Estimated by a model fitted to DFT

| crystal | theory | remark | work of separation [J/m²] |
|---|---|---|---|
| W(110) on Bi2O3(010) (bismite structure) | ML-estimated r²SCAN+rVV10 | this method failed a lab check: a work of adhesion's change between two substrates | 1.7 |
| Na(110) on YVO4(110) (zircon structure) | ML-estimated r²SCAN+rVV10 | this method failed a lab check: a work of adhesion's change between two substrates | 0.7 |
| tetragonal Ta2Ni(101) deposited on cubic AuZn(100) | ML-estimated r²SCAN+rVV10 | - | 4 |
| orthorhombic Pd7Se4(010) deposited on orthorhombic GeAsSe(001) | ML-estimated r²SCAN+rVV10 | this method failed a lab check: work of separation | 0.9 |